Predictions of a model fitted to DFT:

CdPtW2S8 [P42/mcm]
functional: an ML model of an independent-particle absorption spectrum (r2SCAN, shifted to HSE06's gap)
589 nm birefringence: 0.38

orthorhombic Ba3BiIrRu2Sr4 [Immm]
functional: ML-r2SCAN+rVV10
total DOS at the Fermi energy calculated with SOC: 0.514 per eV per atom

Rb2NaNiF6 [I4/mmm]
functional: ML-r2SCAN+U shifted to the HSE06 gap
refractive index in the long-wavelength limit: 1.546

AcCoSe3 [Pnma], at 300 K
functional: ML-r2SCAN+U
lattice heat conductivity: 2.21 W/m·K

K2SnRh2Se6 [C2/m]
functional: ML-r2SCAN shifted to the HSE06 gap
long-wavelength Δn: 0.49

monoclinic AlO9P3 [Cc]
functional: ML-DFT (r2SCAN)
effective mass of electrons along the crystallographic c axis: 0.53 m_e

Hf2SnO6 [C2]
functional: ML-r2SCAN+rVV10 and r2SCAN
electron Fröhlich coupling constant: 1.77

In0.5625Al0.4375As0.9375P0.0625–Ge0.25Si0.75 heterointerface, (110) orientation, at the in-plane lattice constant of Ge
functional: ML-HSE06 + spin-orbit coupling
estimated band gap E_g of In0.5625Al0.4375As0.9375P0.0625: 1.19 eV

Zn2PrO2N [Cmc21], (100) surface
functional: ML-DFT (r2SCAN)
energy of filled surface states above the top of the valence band: 0.155 eV

Ba3ZnSb2O9 [P-3m1]
functional: ML-r2SCAN+U
T_Debye: 458 K

orthorhombic Au8CuMg2 [Immm]
functional: ML-DFT (r2SCAN)
L* value: 88.2

CaLaAl3O7 [Cmm2]
functional: ML-DFT (r2SCAN)
estimated dE_g/d ln V: -3.05 eV

CsInTeSe [R-3m], at 300 K
functional: ML-DFT (r2SCAN)
coherences' conductivity κ_C as a percentage of total lattice thermal conductivity: 11.0

tetragonal GaPtSi [P4/nmm]
functional: ML-DFT (r2SCAN)
localised surface plasmon Q factor (−ε_1/ε_2) for 633 nm light: 0.93

tetragonal Cr3Pd12Pt [P4/mmm]
functional: ML-DFT (r2SCAN)
density of electronic states at ε_F: 1.45 per eV per atom

monoclinic KNa2Ni2O4 [P2_1/c]
functional: ML-r2SCAN+U shifted to the HSE06 gap
optical absorption edge at 10 μm⁻¹ (direct transitions only): 2.63 eV

monoclinic Ba3NNb5O14 [Pc]
functional: ML-DFT (r2SCAN)
electron effective mass for density of states calculations: 1.48 m_e

rhombohedral Au3Ga2Ni3 [R-3m]
functional: ML-DFT (r2SCAN)
second-order elastic constant C44: 34.5 GPa

cubic AuHfMn4 [F-43m]
functional: ML-DFT (r2SCAN)
interband ε_2 at 3 eV: 14.9

cubic Ni5O12Y3 [Ia-3d]
functional: ML-r2SCAN+U
logarithmic derivative of the magnetic moment with respect to volume: 0.45

monoclinic Ba2CaO6W [P2_1/c]
functional: ML-DFT (r2SCAN)
hydrostatic pressure coefficient of the energy gap: 14 meV/GPa

orthorhombic Co2CuRb2S4 [Fmmm]
functional: ML-DFT (r2SCAN)
electron effective mass for density of states calculations: 3.4 m_e

tetragonal Li4N2Zn [I4_1/amd]
functional: ML-r2SCAN + spin-orbit coupling
linear-in-k valence-band spin-splitting parameter: 0.0000 eV Å

interface between V (110) and ScB2 (10−11) (aluminium diboride type)
functional: ML-r2SCAN+rVV10
remark: this method failed a lab check
equilibrium contact angle: 64 deg